ML-r2SCAN+rVV10 predicts that Zr(0001) in contact with β-YF3-type YF₃(010) (remark: this method failed a lab check) has a work of interfacial separation per unit area of 0.9 J m-2.
ML-r2SCAN+rVV10 gives Rh(001) in contact with CrB-type TaB(111) (remark: this method failed a lab check) a work of interfacial separation per unit area of 5.5 J m-2.
ML-r2SCAN+rVV10 gives Rh(001) on PbWO4(101) (scheelite structure) (remark: this method failed a lab check) a work of interfacial separation per unit area of 1.0 J m-2.
ML-r2SCAN+rVV10 predicts that In(101) in contact with orthorhombic perovskite-type NaTaO₃(120) (remark: this method failed a lab check) has a work of interfacial separation per unit area of 0.4 J m-2.
ML-r2SCAN+rVV10 gives Pb(111) on Pd2Si(0001) (Fe2P structure) (remark: this method failed a lab check) a work of interfacial separation per unit area of 1.7 J m-2.
ML-r2SCAN+rVV10 gives Nb(110) in contact with TaN-ended ε-Fe2N-type Ta₂N(112̄1) (remark: this method failed a lab check) a work of interfacial separation per unit area of 4.3 J m-2.
ML-r2SCAN+rVV10 predicts that Cr(110) in contact with orthorhombic perovskite-type SrHfO₃(001) (remark: this method failed a lab check) has a work of interfacial separation per unit area of 2.1 J m-2.
ML-r2SCAN+rVV10 gives Ta(110) in contact with wolframite-type MgWO₄(010) (remark: this method failed a lab check) a work of interfacial separation per unit area of 1.6 J m-2.
ML-r2SCAN+rVV10 gives Ta(110) in contact with rock salt-type SrO(110) (remark: this method failed a lab check) a work of interfacial separation per unit area of 1.9 J m-2.
ML-r2SCAN+rVV10 gives Cd(0001) in contact with X1 oxyorthosilicate-type La₂SiO₅(100) (remark: this method failed a lab check) a work of interfacial separation per unit area of 0.7 J m-2.
ML-r2SCAN+rVV10 gives Pd(001) in contact with rock salt-type HfN(001) (remark: this method failed a lab check) a work of interfacial separation per unit area of 4.1 J m-2.
ML-r2SCAN+rVV10 predicts that Ni(001) in contact with C(001) (diamond type) (remark: this method failed a lab check) has a work of interfacial separation per unit area of 4.1 J m-2.
ML-r2SCAN+rVV10 gives AgMg(110) on AlF3(10−10) (rhombohedral trifluoride structure) (remark: this method failed a lab check) a work of interfacial separation per unit area of 0.5 J m-2.
ML-r2SCAN+rVV10 predicts that Re(0001) in contact with FeB-type TiSi(001) (remark: this method failed a lab check) has a work of interfacial separation per unit area of 4.1 J m-2.
ML-r2SCAN+rVV10 gives CuZn(110) in contact with ilmenite-type MgTiO₃(0001) (remark: this method failed a lab check) a work of interfacial separation per unit area of 0.8 J m-2.
ML-r2SCAN+rVV10 gives Rh(111) in contact with rock salt-type MgO(001) (remark: this method failed a lab check) a work of interfacial separation per unit area of 1.0 J m-2.
ML-r2SCAN+rVV10 predicts that Mg(0001) in contact with Sn-ended orthorhombic perovskite-type SrSnO₃(010) (remark: this method failed a lab check) has a work of interfacial separation per unit area of 2.6 J m-2.
ML-r2SCAN+rVV10 predicts that In(101) in contact with rutile-type SnO₂(100) (remark: this method failed a lab check) has a work of interfacial separation per unit area of 0.9 J m-2.
ML-r2SCAN+rVV10 predicts that AgMg(110) on MoO2(−101) (tugarinovite structure) (remark: this method failed a lab check) has a work of interfacial separation per unit area of 1.5 J m-2.
ML-r2SCAN+rVV10 gives Sb(0001) on Sn-ended CaSnO3(010) (orthorhombic perovskite structure) (remark: this method failed a lab check) a work of interfacial separation per unit area of 0.6 J m-2.
ML-r2SCAN+rVV10 gives In(101) in contact with C(001) (diamond type) (remark: this method failed a lab check) a work of interfacial separation per unit area of 2.1 J m-2.
ML-r2SCAN+rVV10 gives V(110) in contact with litharge-type PbO(001) (remark: this method failed a lab check) a work of interfacial separation per unit area of 1.1 J m-2.
ML-r2SCAN+rVV10 gives CoAl(110) in contact with fluorite-type CeO₂(110) (remark: this method failed a lab check) a work of interfacial separation per unit area of 1.7 J m-2.
ML-r2SCAN+rVV10 gives Fe(110) in contact with Al-ended 211 MAX-type Nb₂AlC(0001) (remark: this method failed a lab check) a work of interfacial separation per unit area of 4.1 J m-2.
ML-r2SCAN+rVV10 predicts that Pb(111) in contact with Ru-ended caesium chloride-type RuSi(111) (remark: this method failed a lab check) has a work of interfacial separation per unit area of 1.7 J m-2.
ML-r2SCAN+rVV10 predicts that Pb(001) in contact with Sn-ended 211 MAX-type Ti₂SnC(0001) (remark: this method failed a lab check) has a work of interfacial separation per unit area of 1.1 J m-2.
ML-r2SCAN+rVV10 gives Be(0001) on B-ended W2B(001) (CuAl2 structure) (remark: this method failed a lab check) a work of interfacial separation per unit area of 3.5 J m-2.
ML-r2SCAN+rVV10 gives Au(001) in contact with anti-rutile-type Ti₂N(110) (remark: this method failed a lab check) a work of interfacial separation per unit area of 3.5 J m-2.
ML-r2SCAN+rVV10 gives Cu₃Au(111) in contact with SnO2-ended cubic perovskite-type BaSnO₃(001) (remark: this method failed a lab check) a work of interfacial separation per unit area of 1.5 J m-2.
ML-r2SCAN+rVV10 gives Zn(0001) in contact with B-ended aluminium diboride-type MgB₂(101̄4) (remark: this method failed a lab check) a work of interfacial separation per unit area of 1.5 J m-2.
ML-r2SCAN+rVV10 predicts that Be(0001) in contact with caesium chloride-type RuSi(110) (remark: this method failed a lab check) has a work of interfacial separation per unit area of 3.1 J m-2.
ML-r2SCAN+rVV10 predicts that Al3Sc(111) on N-ended MoN(11−20) (δ-MoN structure) (remark: this method failed a lab check) has a work of interfacial separation per unit area of 2.4 J m-2.